# Surrogate-model predictions for real and hypothetical materials (not simulated directly)

With ML-BEEF-vdW, on RPBE's structures, we obtain for the (010) monoclinic CdAg2GeSeS3 surface (space group Cm, #8) an energy of adsorption E$_{ad}$ of oxygen at the BEEF-vdW level of 1.47 eV.
Calculations on Be27PoS26 (space group R3m) with ML-DFT-r2SCAN yield a directionally averaged lattice thermal conductivity κ$_{l}$ at room temperature for a monoisotopic composition (Peierls–Boltzmann equation, r2SCAN) of 52 W/m·K.
Calculations on the (11$\bar{2}$3) face of Li$_{2}$VCl$_{6}$ (space group #148) with ML-r²SCAN+rVV10 yield a surface energy per unit area of 0.20 J/m².
Calculations on the (110) face of cesium hexachloropalladate(IV) (space group #225) with ML-r²SCAN+rVV10 yield an ionization potential of 7.33 eV.
With ML-r²SCAN+rVV10 with HSE06 band edges, we obtain for monolayer PtSe2 on PdBi2 (remark: this method failed a lab check) a Schottky barrier to the conduction band of 0.56 eV.
With ML-r²SCANh, we obtain for Ca3ZnTe4 (space group P-4m2) a ΔH$_{f}$ of -1.39 eV/atom.
Calculations on melt-quenched amorphous P$_{46}$Te$_{54}$ with ML-r²SCAN+rVV10 (remark: a learned potential made the glass) yield an elastic modulus (E) of 21.2 GPa.
With ML-DFT-r2SCAN, we obtain for the (112) face of BaCo$_{2}$InSn (space group #129) a work function of 3.34 eV.